Task: estimate the ML-r²SCAN+rVV10 result for the Al-ended Ti$_3$AlC$_2$(0001)–Os(0001) interface (remark: this method failed a lab check).
Answer: work of interfacial separation per unit area 4.59 J/m²

Q: What does ML-r2SCAN meta-GGA give for TaAlGaRu$_3$ (space group No. 12)?
A: The predicted band gap E$_g$ is 0.00 eV.